Estimates, from a fitted model

# ML-estimated band gap energy [eV]
KCdH10Ta2C4F22, 5.1
PbSe0.98Te0.02, 0.20
Ag6PBrO5, 2.1
CaV2MnO7, 1.9
Ge0.95Pb0.05Te, 0.60
Cu1.92Mn0.08CdGeSe4, 1.3
BeAg2GeSe4, 2.0
Cs1.2K1.8Bi2Cl9, 3.2
SnS0.14Te0.86, 0.29
Rb2ZnGe2S6 (Cc, no. 9), 3.1
Cs2AgSbI1.11Cl4.89, 2.6
RbZn2LaCl2O3, 5.0
ZnNb2Sb2O11, 3.6
Zn2SbN2.97P0.03, 1.7
Li1.8Na0.2TiO3, 3.8
CsGdTe4, 1.0
KGaSe3, 2.1
Mn0.8Be0.2Te, 1.7
In5AuS8, 1.6
Ca2H6NiO6, 4.4
BaAgPS4, 3.3
ErV2BiO7.2Sb0.8, 1.2
Cs2SnI4.8Br1.2, 1.4
Ta4Cr3Fe8Ag3O24, 1.9
Cu2Er2Fe4S11Zr, 0.9
Sr2ZnNiO4, 2.8
NiSe0.03S0.97, 0.28
Si2Ni4HgPt2Se11, 0.8
As0.4P0.6, 0.21
Cd3NaS6Sb, 2.2
Ba0.2Pb0.8O2 (P4_2/mnm, no. 136), 1.8
CsPrCd0.06Hg0.94Se3, 2.4